Estimates, from a fitted model

Each compound, then its ML-estimated energy gap [eV]
RuAg2TeO6 1.2
Bi2.99Ru0.01Se2NO11 3.5
Sn0.25Pb0.75S 0.9
Mg5SeS4 4.9
Li(PbS)2 1.1
TcCaTe3 0.24
CuNa2O2 1.7
BiLaS3 1.0
Cs7TaO6 2.9
AlBa3S4F 3.9
Li3SBr 4.9
LaVBr5O16 3.5
Yb0.5Y0.5NbO4 4.6
In1.45Ag0.55S2.65 1.7
Ag0.6Na1.4In2SiSe6 2.2
SrTeMo2O9 3.1
Zn0.03Cd0.97S 2.5
RbCd4Sc5S12 2.2
Ba0.7Eu0.3F2 4.0
PSeIO2 (space group I4/mmm) 2.7
CdLu2Te4 (space group Fd-3m) 1.2
FeSi4 0.44
Al10Ca8B12O41 6.7
Ba0.009Sr0.291Ca0.3MoPb0.4O4 3.5
Fe3Na9KC2N9 1.8
Tl0.1475Cu0.4425Ga0.575Ge0.42S2 2.4
Ag3B6ClO10 3.9
Sr2Ni0.9Zn0.1TeO6 3.9
CaPdI4O12 1.9
Cs4NaTe5Sb 1.4
Cs0.05Rb0.95NiCl3 3.4
YBS3 2.9